# Approximate values from a learned model for real and hypothetical materials

Crystal, Space group, Case, Functional, Remark, Result
Tl/6H-SiC(0001) stack, -, -, ML-DFT-r2SCAN, -, energy per unit interface area 2.21 J m-2
Ni4B3/InAs(100) stack, -, -, ML-DFT-r2SCAN, -, energy per unit interface area 1.28 J m-2
RbCrCd2S4, P1, "neutral vacancy on the Cr sublattice, under chromium-rich conditions", ML-r2SCAN+rVV10, -, formation enthalpy 3.85 eV
Sc3GaTe6, R3, -, ML-DFT-r2SCAN, without LO-TO splitting, highest-frequency Γ mode without LO–TO splitting 235 1/cm